Estimates, from a fitted model

For each compound: ML-estimated incompressibility [GPa]; ML-estimated Debye temperature [kelvins]; ML-estimated atomic volume Ω [Å³]; ML-estimated thermal conductivity k [W/(m K)]; ML-estimated melting point [K]
Ba₂.₄₉Ca₀.₅₁Li₀.₉₄O₀.₀₄Bi 18.1 138 42.2 0.64 1000
B₂SbO₄ 38.8 379 12.10 4.44 900
TiGe 135 473 16.14 7.8 1800
Cr₆Co₃TiEuTe₁₅ 50.0 206 24.0 1.19 1200
Ba2CaEr2(ZnO4)2 117 374 14.57 1.55 1900
Ti3Na (P6322) 60 340 20.4 15.1 1300
Ti₂Zr (Fd3̄m, No. 227) 99 287 19.57 15.0 1700
TbO9Cl3 30.9 265 14.66 1.69 560